Estimated by a model fitted to DFT

At the ML-r2SCAN+rVV10 level, P-31c Ti<sub>6</sub>O(10-10) on a P6<sub>3</sub>/mmc Zn(0001) substrate shows a work of separation of 3.16 J/m².
At the ML-r2SCAN+rVV10 level, CuZn(110)/anti-rutile-type Ti<sub>2</sub>N(110) (remark: this method has passed no lab check, and failed one on pairs that react) shows a work of separation of 2.89 J/m².
At the ML-r2SCAN+rVV10 level, Mo(110)/scheelite-type CaMoO<sub>4</sub>(001) (remark: this method failed a lab check: a work of adhesion's change between two substrates) shows a work of separation of 1.75 J/m².
According to ML-r2SCAN+rVV10, P4<sub>2</sub>/nmc HfO<sub>2</sub>(100) on a Fm-3m Ar(100) substrate has a work of separation of 0.18 J/m².